# Estimates from a network trained on simulations for possibly hypothetical materials (not simulated directly)

Calculations on HfV₅C₅ in C2/m with ML-r2SCAN yield an elastic constant C66 of 167.7 GPa.